* rhombohedral Ta2Cr2Co12C6O11F3 (R-3m): ML-DFT-r2SCAN hyperbolic bandwidth 0.053 eV
* triclinic Mg8Si7PoF48 (P-1): ML-r2SCAN + spin-orbit coupling CB spin splitting 0.0 meV